## monoclinic Y₂Te₂O₅ (P2₁/c, #14)
ML-r²SCAN+rVV10 results
E_coh (SOC): 5.6 eV per atom